Surrogate-model predictions

When the TiRe(100)/BaF2(111) interface is calculated with ML-r2SCAN+rVV10 (remark: this method failed a lab check: work of separation), the W_sep is 0.9 J m-2.
When the CoSi2(110)/Fe4N(111) interface is calculated with ML-r2SCAN+rVV10, the W_sep is 4.4 J m-2.
When I4/mmm TiAl3(101) on P213 OsSi(100) is calculated with ML-r2SCAN+rVV10 (remark: this method failed a lab check: work of separation), the W_sep is 4.3 J m-2.
We ran ML-r2SCAN+rVV10 on the PaN(111)/SrV2O6(100) interface (remark: this method failed a lab check: work of separation) and found that its W_sep is 2.7 J m-2.
We ran ML-r2SCAN+rVV10 on the Co2B(101)/Fe2B(101) interface and found that its W_sep is 4.5 J m-2.
When the RuO2(100)/ZnSe(110) interface is calculated with ML-r2SCAN+rVV10 (remark: this method failed a lab check: work of separation), the W_sep is 0.6 J m-2.
We ran ML-r2SCAN+rVV10 on I41/a BaAu2O4(100) on Pnnm RuAs2(010) and found that its W_sep is 2.3 J m-2.
We ran ML-r2SCAN+rVV10 on the Ti2C(110)/TaNi3(010) interface and found that its W_sep is 4.5 J m-2.
We ran ML-r2SCAN+rVV10 on P4/mmm TiAlN2(001) [rock salt (100)] on Pnma GeSe(100) (remark: this method failed a lab check: work of separation) and found that its W_sep is 1.3 J m-2.
We ran ML-r2SCAN+rVV10 on Pnma Ni2Ge(100) on I4/mmm Hf3Te2(001) and found that its W_sep is 1 J m-2.
We ran ML-r2SCAN+rVV10 on the tetragonal GeO2(100)/cubic CuI(100) interface and found that its W_sep is 0.4 J m-2.
We ran ML-r2SCAN+rVV10 on Pm-3m Cu3Au(110) on Fddd Sc2Se3(001) (remark: this method failed a lab check: work of separation) and found that its W_sep is 1.4 J m-2.